Surrogate-model predictions

surrogate r2SCAN+rVV10 run on Fm-3m NiSi2(110)/Cc Ga2Se3(010) stack (remark: this method failed a lab check: work of separation) finished: work of interfacial separation = 0.8 J/m²
surrogate r2SCAN+rVV10 run on Fm-3m ThSe(100) on Pm-3m HoMg(100) finished: work of interfacial separation = 1.4 J/m²
surrogate r2SCAN+rVV10 run on Fm-3m Rh(111)/P63/mmc La(0001) stack finished: work of interfacial separation = 4.4 J/m²
surrogate r2SCAN+rVV10 run on Cmcm ZrSi2(001)/Fd-3m LuRh2(100) stack finished: work of interfacial separation = 3.7 J/m²
surrogate r2SCAN+rVV10 run on P63/mcm Zr5Ge3(10-10)/Fm-3m NaI(110) stack (remark: this method failed a lab check: work of separation) finished: work of interfacial separation = 0.9 J/m²
surrogate r2SCAN+rVV10 run on P-3m1 Ac2O3(0001)/P4mm BaTiO3(100) stack finished: work of interfacial separation = 1.7 J/m²
surrogate r2SCAN+rVV10 run on Fm-3m Al(110) on Fd-3m ZnAl2O4(100) (remark: this method failed a lab check: work of separation) finished: work of interfacial separation = 2.3 J/m²
surrogate r2SCAN+rVV10 run on P63/mmc Tc(0001)/P4/mmm MnPt(001) stack finished: work of interfacial separation = 4.5 J/m²
surrogate r2SCAN+rVV10 run on Cmcm YGe3(010)/Pnma SrNbO3(101) stack finished: work of interfacial separation = 2.9 J/m²
surrogate r2SCAN+rVV10 run on Fm-3m BaO(100)/Fm-3m CaSe(100) stack finished: work of interfacial separation = 0.5 J/m²
surrogate r2SCAN+rVV10 run on Fddd TiGe2(010)/R-3 MgTiO3(0001) stack (remark: this method failed a lab check: work of separation) finished: work of interfacial separation = 0.8 J/m²
surrogate r2SCAN+rVV10 run on Pnma Sb2Se3(101)/R-3m RbNdSe2(10-11) stack finished: work of interfacial separation = 0.5 J/m²